ML-HSE06 gives a F dopant on an O site in Ta2O5 (space group C2/c, #15) (remark: further charges may be stable) an ε(1+/0) − Ev of 4.39 eV.